Machine-learning estimates, not calculations

With ML-estimated r²SCAN+rVV10, we obtain for V₂MoO₈(010) covered by Ba₂PbO₄(001) an interfacial work of separation of 1.11 J m⁻². With ML-estimated r²SCAN+rVV10, we obtain for P63/mmc Hf(10-11) on I41/amd CaCrO4(110) (remark: this method failed a lab check: work of separation) an interfacial work of separation of 3.66 J m⁻². With ML-estimated r²SCAN+rVV10, we obtain for P63/mmc Nb2GaC(0001) on I4/mcm Cr5B3(101) an interfacial work of separation of 5.65 J m⁻². With ML-estimated r²SCAN+rVV10, we obtain for HfSi₂(001) covered by Ti₂N(110) an interfacial work of separation of 3.96 J m⁻². Calculations on Ca₂GeO₄(010) covered by perovskite CaSnO₃(010) with ML-estimated r²SCAN+rVV10 yield an interfacial work of separation of 1.66 J m⁻². With ML-estimated r²SCAN+rVV10, we obtain for Im-3m Na(110) on Imma Zn2SnO4(010) [spinel (110)] (remark: this method failed a lab check: work of separation) an interfacial work of separation of 2.31 J m⁻². With ML-estimated r²SCAN+rVV10, we obtain for I4/mmm TiGa3(101) on P-6m2 MoP(10-11) an interfacial work of separation of 3.05 J m⁻². Calculations on P21/c MoO2(10-1) on R-3c IrF3(10-14) with ML-estimated r²SCAN+rVV10 (remark: this method failed a lab check: work of separation) yield an interfacial work of separation of 2.1 J m⁻². Calculations on Pd₄Se(001) covered by CoPt(001) with ML-estimated r²SCAN+rVV10 yield an interfacial work of separation of 3.8 J m⁻². With ML-estimated r²SCAN+rVV10, we obtain for ScAs(100) covered by ScSe(100) an interfacial work of separation of 1.41 J m⁻². With ML-estimated r²SCAN+rVV10, we obtain for Au(100) covered by fcc Co(110) an interfacial work of separation of 3.27 J m⁻². Calculations on Fm-3m Ag(111) on Fm-3m Pd(100) with ML-estimated r²SCAN+rVV10 yield an interfacial work of separation of 2.96 J m⁻². With ML-estimated r²SCAN+rVV10, we obtain for the Ba(110)–O-terminated delafossite-type PtCoO₂(0001) interface (remark: this method has passed no lab check, and failed one on pairs that react) an interfacial work of separation of 4.25 J m⁻². With ML-estimated r²SCAN+rVV10, we obtain for P4/mmm NbIr(110) on P63/mmc MnAs(10-10) an interfacial work of separation of 3.05 J m⁻². Calculations on Pm-3m Pd3Sn(111) on P6/mmm BaAg5(0001) with ML-estimated r²SCAN+rVV10 yield an interfacial work of separation of 2.34 J m⁻². Calculations on the Pb(111)–Sn-terminated orthorhombic perovskite-type SrSnO₃(010) interface with ML-estimated r²SCAN+rVV10 (remark: this method failed a lab check: a work of adhesion's change between two substrates) yield an interfacial work of separation of 0.94 J m⁻². With ML-estimated r²SCAN+rVV10, we obtain for the TiN(001)–Mo-terminated cubic perovskite-type SrMoO₃(001) interface (remark: this method has passed no lab check, and failed one on pairs that react) an interfacial work of separation of 1.87 J m⁻². Calculations on KrF₂(112) covered by AuI(001) with ML-estimated r²SCAN+rVV10 yield an interfacial work of separation of 0.19 J m⁻². Calculations on ThP(100) covered by ZrB₁₂(100) with ML-estimated r²SCAN+rVV10 yield an interfacial work of separation of 2.38 J m⁻². With ML-estimated r²SCAN+rVV10, we obtain for BaAg₅(11-21) covered by MoN(11-20) an interfacial work of separation of 2.15 J m⁻². Calculations on LaH₂(111) covered by MoP₂(010) with ML-estimated r²SCAN+rVV10 yield an interfacial work of separation of 2 J m⁻². With ML-estimated r²SCAN+rVV10, we obtain for CdP₂(010) covered by Fe₂B(001) (remark: this method failed a lab check: work of separation) an interfacial work of separation of 2.56 J m⁻². With ML-estimated r²SCAN+rVV10, we obtain for Ag₃Sn(021) covered by Ir₄Si₅(001) an interfacial work of separation of 2.07 J m⁻². With ML-estimated r²SCAN+rVV10, we obtain for CdF₂(111) covered by HfN(100) (remark: this method failed a lab check: work of separation) an interfacial work of separation of 2.27 J m⁻². With ML-estimated r²SCAN+rVV10, we obtain for the Li(110)–tugarinovite-type MoO₂(010) interface (remark: this method has passed no lab check, and failed one on pairs that react) an interfacial work of separation of 2.58 J m⁻². With ML-estimated r²SCAN+rVV10, we obtain for Co₂Al₉(001) covered by Pd(100) an interfacial work of separation of 4.88 J m⁻². Calculations on Hf₅Ge₃(10-10) covered by VRh₃(100) with ML-estimated r²SCAN+rVV10 yield an interfacial work of separation of 4.95 J m⁻². Calculations on CaTe(100) covered by Cu₂CdGeTe₄(001) with ML-estimated r²SCAN+rVV10 yield an interfacial work of separation of 0.62 J m⁻². Calculations on ZnGa₂O₄(111) covered by SrAu₂O₄(100) with ML-estimated r²SCAN+rVV10 yield an interfacial work of separation of 2.37 J m⁻². Calculations on SrS(100) covered by Co₂MnAl(110) with ML-estimated r²SCAN+rVV10 (remark: this method failed a lab check: work of separation) yield an interfacial work of separation of 0.9 J m⁻². With ML-estimated r²SCAN+rVV10, we obtain for Cu₃Al(100) covered by TbMg(111) an interfacial work of separation of 2.56 J m⁻². With ML-estimated r²SCAN+rVV10, we obtain for CdBr₂(0001) [4H polytype] covered by Na₃Sb(10-10) an interfacial work of separation of 0.26 J m⁻².